Estimates only: a machine-learned model predicted what each named method would give, and no value below is a calculation or measurement. Some random noise has been added.

The ML-HSE06 prediction for the binding energy (positive if they attract) (between neutral defects) of a titanium interstitial paired with selenium at a substitutional site in cubic carbon (C) (#227) is 1.5 eV.
The predicted film-substrate work of separation (including relaxation, with the impurity remaining on the surface where it is more stable) for an overlayer of In (101) on Al-terminated γ-LiAlO2-structured LiAlO2 (101) with nitrogen impurities at 4.8e14 cm⁻² at the buried interface (remark: this method failed a lab check: a work of adhesion's change between two substrates), using ML-r2SCAN+rVV10, is 2.0 J/m².
Density functional theory with ML-HSE06 puts the binding energy (positive if they attract) (between neutral defects) for a nickel–selenium defect pair (Ni_Ge–Se_Si) in zincblende GeSi (atomically ordered alloy) at about 2.3 eV.
For the zinc interstitial held at a vacant site bordered by two Al in substitutional positions in diamond-cubic germanium (Fd-3m, cubic), the ML-HSE06 attachment energy (one extra neutral interstitial joining a neutral cluster, positive if bound) is 3.4 eV.
Estimated pairing energy (positive = bound) for neutral defects for Bi<sub>As</sub>–Fe<sub>i</sub> in CuAu-I ordered In<sub>0.5</sub>Ga<sub>0.5</sub>As (P-4m2, tetragonal, compositionally ordered alloy) (ML-HSE06): 0.4 eV.
Based on ML-r2SCAN, the relaxed work of separation (cost per unit area of detaching the film, with the impurity on the more favourable face) for lithium metasilicate-structured Li2SiO3 (100) coated with Pt (111), with 1.0e15 atoms/cm² of sulfur at the boundary (remark: not checked against measurements) is estimated at about 0.25 J/m².
ML-HSE06 predicts the complex binding energy for neutral pair from neutral constituents (positive = bound) for the Cl–vacancy complex (Cl_F–Vac_Ca) in cubic calcium fluoride to be 1.8 eV.
Estimated bulk-to-interface transfer energy (dopant energy at the best interface site minus that in the semiconductor) for the tantalum interstitial at the interface between Nb3Ir and Si (111) (remark: an idealized interface) (ML-r2SCAN): -3.1 eV.
For the interface segregation energy of aluminum at a site normally held by Si at the interface of Si (100) with an overlayer of Hf2Ni (remark: an idealized interface), ML-r2SCAN yields -1.25 eV.
We consider an extra hafnium atom between lattice sites attached to a vacancy with four Be on neighbouring lattice sites in Si (silicon), for which the ML-HSE06 attachment energy (one extra neutral interstitial joining a neutral cluster, positive if bound) is about 2.5 eV.
Question: For the F–In complex (F_Ge–In_Si) in zinc-blende Si0.5Ge0.5 (ordered alloy structure), what is the pairing energy for neutral defects (energy cost of separating the pair) in ML-HSE06? Answer: about 2.0 eV.
